Approximate values from a learned model for materials that may not exist (not calculations).

With ML-DFT-HSE06, we obtain for an orthorhombic Cs1 Fe1 Mo1 O5(010) slab (Pnna, No. 52) (from the bulk band edges) an ionization potential of 6.93 eV.

With ML-DFT-HSE06, we obtain for a substitutional N impurity at the S site in rhombohedral Pt1 S2 (R-3m, No. 166) (remark: further charges may be stable) a transition level above valence band (0/-1) of 1.42 eV.

Calculations on trigonal Al1 F10 Hg1 K1 Zr1 (P-3m1, No. 164) with ML-DFT-r2SCAN yield a static permittivity of 7.6.

Calculations on non-crystalline Zr0.64B0.21Ti0.15O1.9 with ML-DFT-r2SCAN (remark: a learned potential made the glass) yield a static dielectric constant of 19.9.

With ML-DFT-r2SCAN, we obtain for tetragonal Ag1 As2 K1 Sb2 Zn5 (I-42m, No. 121) a mean lattice thermal conductivity with one isotope of each element at 300 K by the Boltzmann equation in r2SCAN of 0.97 W/(m K).

Calculations on orthorhombic Ge1 Rh2 Ta1 (Cmcm, No. 63) with ML-DFT-r2SCAN yield an energy of formation of -0.57 eV per atom.

With ML-DFT-r2SCAN, we obtain for a tetragonal Ag9 Ca6 Ge2 Mg3(001) slab (P4mm, No. 99) an adsorption energy of OOH by r2SCAN of 1.57 eV.

Calculations on the Pnma CaTiO3 (010)/R-3m YOF (01-12) interface, fit 2 with ML-r2SCAN+rVV10 with HSE06 band edges yield a valence offset (film less substrate) of 0.50 eV.

Calculations on tetragonal In1 Ru1 Sm2 (P4/mmm, No. 123) with ML-r2SCAN+rVV10 yield an energy of formation of -0.47 eV per atom.

With ML-r2SCAN+U, we obtain for monoclinic Cl6 Fe1 Sn1 Zn1 (C2, No. 5) a hole mass of 6.0 m_e.

Calculations on non-crystalline Se0.63As0.23P0.14 with ML-r2SCAN+rVV10 (remark: a learned potential made the glass) yield a formation energy of -0.01 eV/atom.

With ML-r2SCAN with HSE06 band edges, we obtain for a substitutional P impurity at the O site in antifluorite Li2O (remark: further charges may be stable) a transition level above valence band (0/-1) of 3.67 eV.

With ML-r2SCAN, quasi-harmonic to first order, we obtain for cubic Cu7 Ni1 (Fm-3m, No. 225) a mean linear thermal expansion at 300 K by r2SCAN of 13.9 10⁻⁶/K.

Calculations on AlN (000-1) contacted by ErGa2 with ML-DFT-r2SCAN yield an interface energy of 1.71 J/m².

With ML-DFT-HSE06, we obtain for TiTe2O6 (I-42d) a predicted band gap of 4.23 eV.

Calculations on interstitial Mg in Hg4BeSe5 (I-4) with an ML model of the study of a defect (r2SCAN+rVV10, against HSE06's band edges) (remark: further charges may be stable) yield a defect's formation energy in mid-gap, under the growth that favours it of 0.45 eV.

With ML-r2SCAN+rVV10 with HSE06 band edges, we obtain for the P2_1/m Bi2In4S9 (100)/Pnma Sb2Se3 (100) interface a valence offset (film less substrate) of -1.20 eV.

With ML-DFT-r2SCAN, we obtain for an orthorhombic As2 Co1 Th1(110) slab (Cmcm, No. 63) a work function of 3.71 eV.

With an ML model of the study of a defect (r2SCAN, against HSE06's band edges), we obtain for a substitutional Nb impurity at the Mg site in orthorhombic Mg1 N2 Zr1 (Pna2_1, No. 33) (remark: further charges may be stable) a defect's formation energy in mid-gap, under the growth that favours it of 0.56 eV.

Calculations on non-crystalline aluminum silicon yttrium tantalum oxynitride (Si/(Al+Si+Y+Ta) = 0.3, Y/(Al+Si+Y+Ta) = 0.23, Ta/(Al+Si+Y+Ta) = 0.06, N/(N+O) = 0.3) with ML-DFT-r2SCAN (remark: a learned potential made the glass) yield a formation energy of -2.60 eV/atom.

Calculations on orthorhombic Al2 B2 Be1 (Cmmm, No. 65) with ML-DFT-PBEsol yield a resistivity at 300 K of 5.8 μΩ cm.

With ML-DFT-r2SCAN, we obtain for monoclinic Ge2 O9 Si2 Zn2 (Pm, No. 6) an electronic permittivity by r2SCAN of 3.00.

Calculations on hexagonal Al1 Au3 Bi8 Sb5 Te15 (P-6m2, No. 187) with ML-r2SCAN+rVV10 yield a plasma frequency of 2.22 eV.

With ML-r2SCAN+rVV10, we obtain for non-crystalline hafnium silicon lutetium oxynitride (Si/(Hf+Si+Lu) = 0.06, Lu/(Hf+Si+Lu) = 0.05, N/(N+O) = 0.5) (remark: a learned potential made the glass) a formation energy of -2.66 eV/atom.

Calculations on orthorhombic Sc2 Se1 Te2 (Cmc2_1, No. 36) with ML-r2SCAN+rVV10 yield a hole mass of 0.38 m_e.

With ML-r2SCAN and r2SCAN+rVV10, we obtain for monoclinic Be1 F2 H6 N2 (P2_1/c, No. 14) a static permittivity of 4.13.

With ML-r2SCAN+rVV10, we obtain for rhombohedral Br1 I1 Mn4 Te8 (R-3m, No. 166) a shear modulus of 11.8 GPa.

With ML-DFT-r2SCAN, we obtain for trigonal Fr1 K2 O8 P2 Sc1 (P-3m1, No. 164) a static permittivity of 10.0.

With ML-DFT-r2SCAN, we obtain for rhombohedral P1 Pb1 S1 Sb1 (R3m, No. 160) a shear modulus of 19.5 GPa.

Calculations on the (0001) surface of Ba4PtCuZn2 (P-6m2) with ML-r2SCAN+rVV10 yield a work function of 2.62 eV.

Calculations on non-crystalline S0.54As0.24Ge0.14Si0.08 with ML-r2SCAN+D3 (remark: a learned potential made the glass) yield a predicted gap without tail states of 2.08 eV.

With ML-DFT-r2SCAN, we obtain for PtPdP (P21/m) an energy of formation of -0.48 eV per atom.